Estimates, from a fitted model

Columns: ML-estimated room-temperature thermal conductivity [W/(m K)]; ML-estimated bulk modulus K [GPa]
CuCoPdS4 is 4.37, 100
ZnSnP1.81As0.19 is 4.39, 70
CdCl is 1.27, 23.1
K3.2Rb0.8SnS4 is 0.84, 18.7
TiO1.6Te0.4 (space group I41/amd) is 3.65, 73
Fe0.01Ni0.99P3 is 12.5, 129
NiSnSe is 8.6, 98
CaGd2B9As3O22 is 2.91, 82